Compound & Space group & Case & Method & Result \\
\hline
Ba5Ir2Pd2Ge4H5F & I-4m2 & - & ML-GGA-PBEsol & shear modulus 25.5 GPa \\
AlTeI & Pca21 & (010)-oriented surface & ML-r2SCAN+rVV10 & ionization potential 6.33 eV \\